{"compound": "F3Y", "space_group": "R-3c, #167", "system": "F self-interstitial", "method": "ML-HSE", "remark": "further charges may be stable", "charge-state transition level (0/1-) referenced to the VBM [eV]": 2.35}